Estimates from a network trained on simulations for materials that may not exist (not simulated directly):

[ML-r2SCAN meta-GGA] Co3N (Pmmm): predicted energy band gap = 0.0 eV
[ML-r²SCAN+U] Cu2CoHf4 (Fd-3m): predicted energy band gap = 0.0 eV
[ML-r²SCAN+U] Ca2W2O7 (I41/a): predicted energy band gap = 1.2 eV
[ML-r²SCAN+rVV10] Ba4Ir2CuNi (P-6m2): predicted energy band gap = 0.0 eV
[ML-r2SCAN meta-GGA] HfAuGa2 (P4/mmm): predicted energy band gap = 0.0 eV
[ML-r²SCAN+rVV10] MgGe2F6 (Pmn21): predicted energy band gap = 4.9 eV
[ML-r2SCAN meta-GGA] Mn2PdB (Pbcm): predicted energy band gap = 0.0 eV
[ML-r²SCAN+rVV10] Sm3Al2GaS3F12 (P-1) (remark: 4f levels left out): predicted energy band gap = 2.9 eV
[ML-r²SCANh] Be7Zn16SnS24 (Pm): predicted energy band gap = 2.4 eV
[ML-r2SCAN meta-GGA] GaCo4 (I4/m): predicted energy band gap = 0.0 eV
[ML-r²SCAN+rVV10] InAlSi2S6 (I4/mcm): predicted energy band gap = 2.4 eV
[ML-r2SCAN meta-GGA] C3H3NO2S2 (P21/c): predicted energy band gap = 2.5 eV
[ML-DFT (PBEsol)] Ni4Al3Sn (P-3m1): predicted energy band gap = 0.0 eV
[ML-r²SCAN+rVV10] RbCeBiS4 (P1): predicted energy band gap = 1.0 eV
[ML-r²SCAN+U+rVV10] Mn3Fe3I2F12 (P21/m): predicted energy band gap = 1.8 eV
[ML-r2SCAN meta-GGA] V2MnPd3 (Cmmm): predicted energy band gap = 0.0 eV
[ML-r²SCAN+rVV10] Cu3TaTeS3 (R3m): predicted energy band gap = 1.7 eV
[ML-r2SCAN meta-GGA] NaTaWO4 (Pmmn): predicted energy band gap = 1.7 eV
[ML-r2SCAN meta-GGA] Heusler Pd2MnSn: predicted energy band gap = 0.0 eV
[ML-r2SCAN meta-GGA] Ba8RhAu4 (R-3m): predicted energy band gap = 0.0 eV
[ML-r2SCAN meta-GGA] Ce5Au2Bi (I4/mcm): predicted energy band gap = 0.0 eV
[ML-r²SCANh] In24Al8AsN31 (R3m): predicted energy band gap = 1.1 eV
[ML-r2SCAN meta-GGA] Zn4NiPt2Mg (R-3m): predicted energy band gap = 0.0 eV
[ML-r²SCAN+rVV10] Pt3SeS2 (P42/mmc): predicted energy band gap = 0.7 eV
[ML-r2SCAN meta-GGA] Sc4Zn32SnGe (R3m): predicted energy band gap = 0.0 eV
[ML-r2SCAN meta-GGA] BiY4Se5 (I4/m): predicted energy band gap = 0.0 eV
[ML-r²SCAN+rVV10] HgSnBr6 (P-31c): predicted energy band gap = 1.9 eV
[ML-r²SCANh] Mg2CdSe2S (Cmc21): predicted energy band gap = 3.3 eV
[ML-r2SCAN meta-GGA] ZrTi2Si3 (Immm): predicted energy band gap = 0.0 eV
[ML-r2SCAN meta-GGA] PrNdF6 (C2) (remark: 4f levels left out): predicted energy band gap = 7.7 eV
[ML-r2SCAN meta-GGA] Ni6Rh3BeAl5 (Imm2): predicted energy band gap = 0.0 eV
[ML-r2SCAN meta-GGA] MnRh3In2 (Cmmm): predicted energy band gap = 0.0 eV